We used a machine-learned model to estimate what the named method would give for every value below; these are not calculations or measurements. Some random noise has been added.

If you need the best-site segregation energy (interface minus semiconductor interior) for a single Sc interstitial in the interfacial region of Zr5Pb3 (relaxed from COD 1522609)/Si(001) (remark: an idealized interface), estimated r2SCAN gives -2.03 eV.
Modelling Se substituting for O paired with interstitial Zr at nearest-neighbour distance in rutile TiO2 with estimated HSE06, one finds that the neutral binding energy (referenced to the two isolated neutral defects, positive if pairing is favoured) is -0.4 eV.
Property: neutral-pair binding energy; system: Ti at a site normally held by La and a single Cl atom replacing O side by side in LaAlO3; estimated HSE06 value: 1.7 eV.
In this work, the pairing energy (isolated neutral defects minus neutral pair, positive if bound) for the nearest-neighbour pair of Zr substituting for Ge and substitutional Ba in Ge (Fd-3m) at the estimated HSE06 level is 2.34 eV.
Applied to substitutional Ga where LaSe (relaxed from COD 1539378) meets Si(111) (remark: an idealized interface), estimated r2SCAN gives the bulk-to-interface transfer energy (dopant energy at the best interface site minus that in the semiconductor) as -1.0 eV.
In the case of W(110) on V2C(111) (ζ-Fe2N structure) with B at 0.54 monolayer coverage trapped beneath the film (remark: not checked against measurements), the separation energy per unit area (after relaxation, impurity kept on the side that minimizes the energy) from estimated r2SCAN is about 4.9 J/m².
Turning to an extra Cu atom between lattice sites and one Se atom in place of a host O atom side by side in quartz-type GeO2, the estimated HSE06 binding energy (separated minus paired, all defects neutral) amounts to about -0.6 eV.
The dopant segregation energy (best interface site relative to the semiconductor interior, negative if the interface is preferred) obtained with estimated r2SCAN for one Pt atom in an interstitial position at the TaN/Si(111) interface (remark: an idealized interface) is -1.04 eV.
